amorphous Ni61Al29Y10 oxide was studied in ML-r2SCAN+rVV10 (remark: a learned potential made the glass), where its ρ equals 4.74 g cm⁻³.
a-Hf22Sb11Se67 (at.%) was studied in ML-r2SCAN+rVV10 (remark: a learned potential made the glass), where its ρ equals 6.67 g cm⁻³.
Within ML-r2SCAN+rVV10, a-(La2O3)0.55(Al2O3)0.23(Y2O3)0.22 (remark: a learned potential made the glass) is found to have a ρ of 5.47 g cm⁻³.
Co85Ge15 amorphous alloy (at.%) was studied in ML-r2SCAN meta-GGA (remark: a learned potential made the glass), where its ρ equals 8.80 g cm⁻³.
Within ML-r2SCAN+rVV10, a-(La2O3)0.786(SrO)0.214 (remark: a learned potential made the glass) is found to have a ρ of 5.96 g cm⁻³.
Within ML-r2SCAN meta-GGA, Sc61Al22Cu17 amorphous alloy (at.%) (remark: a learned potential made the glass) is found to have a ρ of 3.65 g cm⁻³.
Ni67Hf26Mo7 amorphous alloy (at.%) was studied in ML-r2SCAN meta-GGA (remark: a learned potential made the glass), where its ρ equals 11.41 g cm⁻³.
a-(Al2O3)0.255(GeO2)0.443(MgO)0.215(La2O3)0.087 was studied in ML-r2SCAN+rVV10 (remark: a learned potential made the glass), where its ρ equals 4.16 g cm⁻³.